Rough figures, taken from calculations and perturbed at random.

The entry for the InAs/GaSb(001) heterojunction with an interfacial Mg_Ga defect (1.33×10¹⁴ atoms/cm²) records the approximate DFT-HSE06 segregation energy (from the interior of GaSb) as -0.04 eV.
For reference, the approximate DFT-r2SCAN segregation energy (from the interior of Si0.5Ge0.5) for an interfacial Se_Ge or Se_Si defect in the Si0.5Ge0.5/Si(111) heterostructure (0.65×10¹⁴ atoms/cm²) (remark: the alloy is an ordered stand-in) is about 0.06 eV.
Checked the approximate DFT-r2SCAN segregation energy (from the interior of Si0.5Ge0.5) for an interfacial Al_Ge or Al_Si defect in the Si0.5Ge0.5/Si(110) heterostructure (0.6×10¹⁴ atoms/cm²) (remark: the alloy is an ordered stand-in) and got about -0.01 eV.
Evaluating the segregation energy (from the interior of Al0.25Ga0.75As) for the Al0.25Ga0.75As/GaAs(001) heterojunction with an interfacial Te_As defect (1.56×10¹⁴ atoms/cm²) with approximate DFT-r2SCAN gives about -0.01 eV.
For H as an interstitial at the interface of In0.5Al0.5P on In0.5Ga0.5P(001) (1.55×10¹⁴ per cm²), approximate DFT-HSE06 gives the segregation energy (from the interior of In0.5Ga0.5P) as 0.07 eV.
The segregation energy (from the interior of Si0.5Ge0.5) for an interfacial C_Ge or C_Si defect in the Si0.5Ge0.5/Si(111) heterostructure (1.95×10¹⁴ atoms/cm²) (remark: the alloy is an ordered stand-in), according to approximate DFT-HSE06, is about -0.09 eV.
The predicted segregation energy (from the interior of In0.5Ga0.5P) for Ge substituting for Al, Ga or In at the In0.5Al0.5P/In0.5Ga0.5P(001) interface (1.55×10¹⁴ atoms/cm²), using approximate DFT-r2SCAN, is about 0.04 eV.
For an interfacial Ga_Ge or Ga_Si defect in the Si0.5Ge0.5/Si(001) heterostructure (0.84×10¹⁴ atoms/cm²) (remark: the alloy is an ordered stand-in), the segregation energy (from the interior of Si) expected from approximate DFT-r2SCAN is about -0.24 eV.
Result for an interfacial As_Ge or As_Si defect in the Si0.5Ge0.5/Si(111) heterostructure (1.95×10¹⁴ atoms/cm²) (remark: the alloy is an ordered stand-in), approximate DFT-r2SCAN level, segregation energy (from the interior of Si): about 0.0 eV.
Density functional theory with approximate DFT-HSE06 puts the segregation energy (from the interior of In0.25Ga0.75As) for the In0.25Ga0.75As/GaAs(001) heterojunction with an interfacial Sb_As defect (1.56×10¹⁴ atoms/cm²) at -0.02 eV.
Evaluating the segregation energy (from the interior of Ge) for interstitial oxygen at the interface of germanium grown on (110)-oriented silicon (1.59×10¹⁴ atoms/cm²) with approximate DFT-r2SCAN gives -1.62 eV.
Note that the approximate DFT-HSE06 segregation energy (from the interior of Ge) for Sb in place of Ge or Si at the interface of Ge on Si(001) (1.69×10¹⁴ per cm²) is -0.19 eV.
This section concerns an interfacial As_Ge or As_Si defect in the Si0.5Ge0.5/Si(111) heterostructure (0.65×10¹⁴ atoms/cm²) (remark: the alloy is an ordered stand-in), whose segregation energy (from the interior of Si0.5Ge0.5) in approximate DFT-r2SCAN is about 0.0 eV.
Estimated segregation energy (from the interior of Si) for an interfacial Sn_Ge or Sn_Si defect in the Si0.5Ge0.5/Si(111) heterostructure (1.95×10¹⁴ atoms/cm²) (remark: the alloy is an ordered stand-in) (approximate DFT-HSE06): -0.03 eV.
For H_i at the GaAs/Ge(001) heterointerface (0.78×10¹⁴ atoms/cm²) (remark: another sort of site lies lower), approximate DFT-r2SCAN gives the segregation energy (from the interior of GaAs) as about -0.5 eV.
For the segregation energy (from the interior of Si0.75Ge0.25) of an interfacial Tl_Ge or Tl_Si defect in the Si0.75Ge0.25/Si(110) heterostructure (0.6×10¹⁴ atoms/cm²) (remark: the alloy is an ordered stand-in), approximate DFT-r2SCAN yields 0.01 eV.
If you need the segregation energy (from the interior of Si) for N in place of Ge or Si at the interface of Ge on Si(111) (1.95×10¹⁴ per cm²) (remark: another sort of site lies lower), approximate DFT-r2SCAN gives about -0.05 eV.
